Zr25.3Nb8O58.7N8 glass by ML-r2SCAN+rVV10 (remark: a learned potential made the glass) → formation energy per atom (E_form) -3.22 eV/atom
CrH6K2Li [P-3m1] by ML-r2SCAN meta-GGA → electronic contribution to the dielectric constant from r2SCAN 2.82